Predictions of a model fitted to DFT for real and hypothetical materials:

Calculations on tetragonal Er2Au2Ru (space group I4/mmm, no. 139) with ML-r2SCAN meta-GGA yield a volume-normalised absorption cross-section of a small spherical particle in water over 700–1350 nm of 5.35 μm²/μm³.
Calculations on rhombohedral CaTi2SnO6 (space group R3, no. 146) with ML-r2SCAN meta-GGA yield a ΔE(VB1–VB2) of 1.757 eV.
Calculations on trigonal CaMg2N2(10-11) deposited on trigonal MgI2(0001) with ML-r²SCAN+rVV10 yield a dipole-induced potential shift at the interface of 0.25 eV.
Calculations on monoclinic CaAlP7O20 (space group C2/c, no. 15) with ML-r²SCAN shifted to the HSE06 gap yield a direct absorption onset at α = 10 μm⁻¹ of 9.30 eV.
Calculations on hexagonal BaSn3O4 (space group P-62c, no. 190) with ML-DD-r²SCANH with spin-orbit coupling yield a smallest vertical gap relative to the band gap Eg, both from DD-r2SCANH of 0.012 eV.
With ML-r²SCAN+rVV10, we obtain for cubic Zn3CoTe4 (space group P-43m, no. 215) a vibrational free energy F_vib at T = 100 K of 17.2 meV/atom.
Calculations on trigonal CrTeAt (space group P3m1, no. 156) with ML-r²SCAN+rVV10 yield a V/N of 30.3 Å3/atom.
Calculations on cubic ZnRh2Sb (space group Fm-3m, no. 225) with ML-r2SCAN meta-GGA yield a R_min at the reflectivity dip of 39.3 %.